Estimates, from a fitted model

Columns: ML-estimated room-temperature thermal conductivity [W m⁻¹ K⁻¹]; ML-estimated Debye temperature θ_D [kelvin]; ML-estimated melting point T_m [kelvin]; ML-estimated heat of formation [eV/atom]; ML-estimated Young's modulus [GPa]
ErP0.2V1.8ScO8 | 5.3 461 1900 -3.12 139
Gd1 O3 Yb1 | 3.7 388 2500 -3.77 185
AlOBr | 5.6 321 1100 -2.54 66
Sr4GdB3O10 | 1.5 408 1800 -3.25 100
Mg1 N2 O1 | 8 562 980 -1.06 109
Ca1.008Mg0.984Zn0.002Fe0.005Cu0.001C2O6 | 5.7 581 1300 -2.39 118
In1 K1 O2 | 5.9 415 1800 -1.87 136
Li1 S1 Tl1 | 1.0 160 820 -0.84 25.0